| crystal | space group | functional | electronic permittivity |
|---|---|---|---|
| MgCd4O5 | P3m1 | ML-HSE06, on the structure from r2SCAN+U | 4.4 |